antimony trifluoride(10-2) (space group No. 2) by ML-r2SCAN+rVV10 => surface formation energy 0.28 J/m²